ML estimates for known or invented materials (not first-principles results).

[an ML model of a dielectric-dependent hybrid with spin–orbit coupling] interface of KNb0.25Ta0.75O3 with SrSnO3 on SrSnO3(001) (remark: this method failed a lab check): Ec(second layer) - Ec(first layer) = 0.3 eV
[an ML model of a dielectric-dependent hybrid with spin–orbit coupling] interface of β-Ga0.5Al1.5O3 with β-In0.5Al1.5O3 on β-Al0.5Ga1.5O3(001) (remark: this method failed a lab check): Ec(second layer) - Ec(first layer) = -0.5 eV
[an ML model of a dielectric-dependent hybrid with spin–orbit coupling] interface of PbTiO3 with LaScO3 on BaHf0.75Ti0.25O3(001) (remark: this method failed a lab check): Ec(second layer) - Ec(first layer) = 2.8 eV
[an ML model of a dielectric-dependent hybrid with spin–orbit coupling] interface of NaSbO3 with CaZrO3 on LaScO3(001) (remark: this method failed a lab check): Ec(second layer) - Ec(first layer) = 3.5 eV